formula & symmetry & case & theory & result \\
\hline
palladium (110) contact to monolayer bismuth selenide & - & - & ML-r2SCAN+rVV10 & unrelaxed work of adhesion 2.3 J/m² \\
Ag7HgGa7ReTe4S12 & P1, No. 1 & - & ML-r2SCAN & enthalpy of formation -0.4 eV/atom \\
Y14MoO24 & P1, No. 1 & - & an ML model of a calculation of effective masses (r2SCAN on HSE06's structure, without spin-orbit coupling) & mean hole effective mass mh* 8 m0 \\
LaY3 & Cmce, No. 64 & (100) slab & ML-r2SCAN & E_vac − EF 2.9 eV \\
Th2Ce2N7 & Fd-3m, No. 227 & - & ML-r2SCAN & enthalpy of formation -1.4 eV/atom \\
BaPo2Br4 & Ama2, No. 40 & (100) slab & ML-r2SCAN & E_vac − E_VBM 6.0 eV \\
Rb3Er(PO4)2 & P-3m1 & - & ML-HSE06 & optical permittivity ε_opt 2.6 \\
Na2AcTcN4 & Pmn21, No. 31 & (230) slab & ML-r2SCAN+rVV10 & surface energy σ 0.8 J/m² \\